Approximate values from a learned model for real and hypothetical materials:

We ran ML-r2SCAN on YRh2 on a Si(100) substrate and found that its interfacial energy per unit area (γ_int) is -0.69 J/m2.
When Tb on a ZnO(0001) substrate is calculated with ML-r2SCAN, the interfacial energy per unit area (γ_int) is -7.10 J/m2.
When Au3Cu on a CdSe(0001) substrate is calculated with ML-r2SCAN, the interfacial energy per unit area (γ_int) is 0.60 J/m2.
When CoSi2 on a H-terminated diamond(111) substrate is calculated with ML-r2SCAN, the interfacial energy per unit area (γ_int) is 0.87 J/m2.
We ran ML-r2SCAN on Ni4B3 on a Si(110) substrate and found that its interfacial energy per unit area (γ_int) is 0.54 J/m2.
When ZrMo2 on N-terminated diamond(110) is calculated with ML-r2SCAN, the interfacial energy per unit area (γ_int) is 4.29 J/m2.
We ran ML-r2SCAN on Mg5Ga2 on an InP(110) substrate and found that its interfacial energy per unit area (γ_int) is 0.05 J/m2.
We ran ML-r2SCAN on HfMo2 on GaAs(110) and found that its interfacial energy per unit area (γ_int) is 0.51 J/m2.
When TiPt3 on AlGaSb2(110) is calculated with ML-r2SCAN, the interfacial energy per unit area (γ_int) is 0.17 J/m2.
When Rh2Sn on an α-Ga2O3(11-20) substrate is calculated with ML-r2SCAN, the interfacial energy per unit area (γ_int) is 1.63 J/m2.
We ran ML-r2SCAN on NiAs on an In2AsP(110) substrate and found that its interfacial energy per unit area (γ_int) is 0.79 J/m2.
We ran ML-r2SCAN on YCu5 on a diamond(110) substrate and found that its interfacial energy per unit area (γ_int) is 3.73 J/m2.
When Pt5Ga3 on a Si(100) substrate is calculated with ML-r2SCAN, the interfacial energy per unit area (γ_int) is -0.25 J/m2.
When HfSi on an AlN(000-1) substrate is calculated with ML-r2SCAN, the interfacial energy per unit area (γ_int) is 2.31 J/m2.
We ran ML-r2SCAN on RuGa on ZnS(001) and found that its interfacial energy per unit area (γ_int) is 0.93 J/m2.
When LaNi3 on an AlSb(001) substrate is calculated with ML-r2SCAN, the interfacial energy per unit area (γ_int) is -0.60 J/m2.